ScAl2N3 in P-3m1, P atom occupying a N lattice site | ML-r²SCAN with HSE06 band edges (remark: further charges may be stable) | (+/0) charge transition level above the VBM: 0.58 eV
huntite (CaMg3(CO3)4), Cr atom occupying a Mg lattice site | ML-HSE (remark: further charges may be stable) | (+/0) charge transition level above the VBM: 3.55 eV
P2TeS6 in R3, Br atom occupying a S lattice site | ML-r²SCAN+rVV10 with HSE06 band edges (remark: further charges may be stable) | (+/0) charge transition level above the VBM: 1.14 eV
Sr2AlGeP in P21/m, Se on P's site | ML-r²SCAN+rVV10 with HSE06 band edges (remark: further charges may be stable) | (+/0) charge transition level above the VBM: 0.64 eV
MgHgCd2Se4 in I-42m, La on Hg's site | ML-HSE (remark: further charges may be stable) | (+/0) charge transition level above the VBM: 1.63 eV
RbTmP4O12 in P21/c, O vacancy | ML-DD-RSH-CAM (remark: further charges may be stable; 4f levels left out) | (+/0) charge transition level above the VBM: 4.51 eV
argyrodite-type Ag7TaS6 in Pc, W atom occupying a Ta lattice site | ML-r²SCAN with HSE06 band edges (remark: further charges may be stable) | (+/0) charge transition level above the VBM: 1.28 eV
ZnPtF6 in R-3, Al atom occupying a F lattice site | ML-r²SCAN with HSE06 band edges (remark: further charges may be stable) | (+/0) charge transition level above the VBM: 1.98 eV
CaSiN2 in Pna21, Sm atom occupying a Ca lattice site | ML-r²SCAN with HSE06 band edges (remark: further charges may be stable; 4f levels left out) | (+/0) charge transition level above the VBM: 3.83 eV
YAl7N8 in Cm, O on N's site | ML-r²SCAN with HSE06 band edges (remark: further charges may be stable) | (+/0) charge transition level above the VBM: 4.25 eV
anti-Ruddlesden–Popper Ca4Bi2O, vanadium atom occupying a Bi lattice site | ML-r²SCAN+rVV10 with HSE06 band edges (remark: further charges may be stable) | (+/0) charge transition level above the VBM: 0.19 eV
SrLu2O4 in Pnma, F atom occupying an O lattice site | ML-HSE (remark: further charges may be stable) | (+/0) charge transition level above the VBM: 5.22 eV